Task: estimate the ML-r2SCAN shifted to the HSE06 gap result for Ba2H3Cl (P-3m1).
Answer: index of refraction for c-polarized light (589 nm) 1.95

Task: estimate the ML-r2SCAN result for Sr2CaZn2 (Immm).
Answer: resistivity × MFP, worst axis 29.0 ×10⁻¹⁶ Ω m²

Q: What does ML-r2SCAN give for Cs4TlBi3 (Pmm2)?
A: The bare Drude plasma energy is 1.13 eV.

Q: What does ML-r2SCAN+rVV10 give for Pnnm CaCl2(010) on R-3m B6P(10-11), fit 2?
A: The interface dipole Δ is -0.66 eV.